junction between In₀.₃₇₅Al₀.₃₇₅Ga₀.₂₅As and GaSb₀.₇₅As₀.₂₅ on InP(001) by ML-HSE06 + spin-orbit coupling (remark: this method failed a lab check) => valence band lineup (first layer measured from the second layer) -0.80 eV
junction between InN and Ga₀.₃₁₂₅Al₀.₆₈₇₅N on ZnO(10−10) by ML-HSE06 + spin-orbit coupling (remark: this method failed a lab check) => valence band lineup (first layer measured from the second layer) 0.99 eV
junction between AlSb₀.₃₇₅As₀.₆₂₅ and InP₀.₃₁₂₅As₀.₆₈₇₅ on InAs(001) by ML-HSE06 + spin-orbit coupling (remark: this method failed a lab check) => valence band lineup (first layer measured from the second layer) 0.12 eV
Si0.875Sn0.125/In0.125Al0.875P on Si(001) by ML-HSE06 + spin-orbit coupling (remark: this method failed a lab check) => valence band lineup (first layer measured from the second layer) 1.06 eV
junction between InP₀.₈₁₂₅As₀.₁₈₇₅ and InAs on InAs(001) by ML-HSE06 + spin-orbit coupling (remark: this method failed a lab check) => valence band lineup (first layer measured from the second layer) -0.19 eV
junction between In₀.₅Ga₀.₅As₀.₉₃₇₅Sb₀.₀₆₂₅ and ZnTe₀.₈₁₂₅S₀.₁₈₇₅ on InP(001) by ML-HSE06 + spin-orbit coupling (remark: this method failed a lab check) => valence band lineup (first layer measured from the second layer) 0.20 eV
junction between Ga₀.₆₈₇₅In₀.₃₁₂₅Sb and AlSb₀.₆₂₅As₀.₃₇₅ on AlAs₀.₆₈₇₅Sb₀.₃₁₂₅(001) by ML-HSE06 + spin-orbit coupling (remark: this method failed a lab check) => valence band lineup (first layer measured from the second layer) 0.92 eV
junction between Ga₀.₁₂₅Al₀.₈₇₅Sb and In₀.₂₅Al₀.₃₇₅Ga₀.₃₇₅Sb on GaSb(001) by ML-HSE06 + spin-orbit coupling (remark: this method failed a lab check) => valence band lineup (first layer measured from the second layer) -0.31 eV